Estimates for ideal, clean interfaces

When Ca(110) covered by TiO(20-1) is calculated with ML-estimated r2SCAN+rVV10, the work of separation is 1.6 J/m². We ran ML-estimated r2SCAN+rVV10 on Zr5Si3(10-10) covered by TbHg(100) and found that its work of separation is 3 J/m². When TiN(001) in contact with Ta-ended Ta2B(001) (CuAl2 type) is calculated with ML-estimated r2SCAN+rVV10 (remark: this method has passed no lab check, and failed one on pairs that react), the work of separation is 3.8 J/m². When TbVO4(110) covered by CuAl(10-1) is calculated with ML-estimated r2SCAN+rVV10 (remark: this method failed a lab check: work of separation), the work of separation is 1.4 J/m². When Pt(100) covered by ZrRu(110) is calculated with ML-estimated r2SCAN+rVV10, the work of separation is 5.6 J/m². We ran ML-estimated r2SCAN+rVV10 on Fm-3m Rh(111) on P4/mcc TaTe4(100) and found that its work of separation is 1.6 J/m². When AuSn(10-11) covered by Cu(111) is calculated with ML-estimated r2SCAN+rVV10, the work of separation is 2.3 J/m². When GaP(110) covered by Pd3B(001) is calculated with ML-estimated r2SCAN+rVV10 (remark: this method failed a lab check: work of separation), the work of separation is 2 J/m².